Every entry in this file is a machine-learned estimate of what the listed functional would return, not a calculated or measured result. Some random noise has been added.

When a defect pair of gold at the silicon position and a tungsten interstitial defect in 4H-SiC is treated with estimated HSE06, the E_bind (isolated defects minus complex) for neutral pair from neutral constituents is 3.86 eV.
Here the binding energy (positive if they attract) (between neutral defects) for the Te–vacancy complex (Te(O)–v(N)) in disilicon dinitride oxide (Si2N2O) (Cmc2_1) is given by estimated HSE06 as 1.60 eV.
With exchange and correlation described by estimated HSE06, the attachment energy (one extra neutral interstitial joining a neutral cluster, positive if bound) for Si containing a single S interstitial attached to the vacancy-dopant cluster B3V is 5.6 eV.
For a system consisting of a H–Sr defect pair (H$_{\mathrm{O}}$–Sr$_{\mathrm{Sn}}$) in α-tin monoxide, the estimated HSE06 association energy for neutral defects (positive means attraction) is 0.3 eV.
Note that the estimated HSE06 binding energy E_b for neutral defects (positive if bound) for Li on Hf's site next to interstitial Sc in HfZrO4 (Pc, an ordered alloy) is 9.10 eV.
The complex binding energy for neutral defects (isolated defects minus complex) for Al on C's site next to interstitial Zn in C (Fd-3m), according to estimated HSE06, is 6.6 eV.
